# A fitted model's guesses

formula  symmetry  theory  formation energy from the elements [eV/atom]
La15Y5Nb2Pd6  C2/m  ML-r2SCAN  -0.29
triclinic Cu$_2$Ga$_4$Pb$_2$GeO$_{14}$  P1  ML-HSE06  -1.37
rhombohedral WOs$_4$Mn$_3$Ba$_8$O$_{24}$  R-3m  ML-r2SCAN+U+rVV10  -2.43
triclinic Fe$_2$CuCsBr$_8$  P-1  ML-r2SCAN+U+rVV10  -0.85
Mg3Sc9Zn16Sn8  C2/c  ML-r2SCAN  -0.39
trigonal V$_6$Ti$_2$Mg$_6$O$_{21}$  P-31m  ML-r2SCAN+U  -2.81
rhombohedral Sn$_2$InPd$_4$Ca  R-3m  ML-r2SCAN  -0.61
trigonal Sn$_6$Mg$_3$Te$_5$S$_{10}$  P3  ML-r2SCAN+rVV10  -0.67
LaWON2  P21/c  ML-r2SCAN  -1.80
C18H28N4O2S2Si  P-1  ML-r2SCAN+rVV10  -0.18
Ni8Pd2Zn  C2/m  ML-r2SCAN  -0.01
rhombohedral ThY$_3$Rb$_3$Te$_8$  R-3m  ML-r2SCAN+rVV10  -1.60
BaRa2Be3Si3O12  Imm2  ML-HSE06  -2.99
triclinic BeAs$_2$S$_7$  P1  ML-r2SCAN  -0.22
triclinic TcAl$_7$Y$_{24}$O$_{48}$  P1  ML-r2SCAN+rVV10  -3.69
Y6Cu2In  Immm  ML-r2SCAN  -0.26